Estimated by a model fitted to DFT

estimated r2SCAN+rVV10 predicts that the LiBr(110)/Gd₂O₃(110) interface has a separation work of 0.88 J m⁻².